A fitted model's guesses for real and hypothetical materials (not simulated directly)

With ML-HSE06, we obtain for BaMn2O5(SeO3)2 (space group #36) an electronic permittivity of 3.52.